Estimated by a model fitted to DFT

When tetragonal ZrO₂(001) with a rhombohedral PtTe(0001) overlayer is calculated with ML-predicted r2SCAN+rVV10 (remark: this method failed a lab check: work of separation), the W_sep is 0.38 J/m².

When hexagonal Pt₂B(10-10) with a hexagonal Ti(10-11) overlayer is calculated with ML-predicted r2SCAN+rVV10, the W_sep is 5.31 J/m².